Rough figures, taken from calculations and perturbed at random

Compound, System, Functional, Remark, Result
3C-silicon carbide, V_C–V_Si complex, approximate HSE06, v_Si can rearrange into a lower defect, "pair binding energy (V_C[2+] + V_Si[−] ⇌ (V_C-V_Si)[+], positive = bound) 2.84 eV"
C-type scandium oxide, F_O–N_O complex, approximate HSE06, -, "pair binding energy (F_O[+] + N_O[−] ⇌ (F_O-N_O)[0], positive = bound) 0.43 eV"